La2Zn2GaNi6 (space group P63/mmc)
functional: ML-r2SCAN meta-GGA
predicted electronic band gap: 0.0 eV